# Approximate values from a learned model for possibly hypothetical materials

Crystal & Space group & Case & Method & Remark & Result \\
\hline
triclinic Zn$_{4}$Sr$_{4}$Te$_{3}$SeO$_{4}$ & P$\bar{1}$ & - & ML-r²SCAN & - & effective mass of holes 0.69 m_0 \\
tetragonal potassium selenide & P4bm & Ba at the K position (BaK) & ML-r²SCAN+rVV10 with HSE06 band edges & further charges may be stable & trap level E$_{t}$ − E$_{v}$ (1+/0) 2.84 eV \\
tetragonal Cs$_{4}$TeO$_{5}$ & I4 & (110) surface & ML-r²SCAN & - & VBM depth below vacuum 2.74 eV \\
hexagonal In$_{4}$Pt$_{4}$La & P6$_{3}$/mmc & - & ML-r²SCAN & - & Drude plasma frequency 4.83 eV \\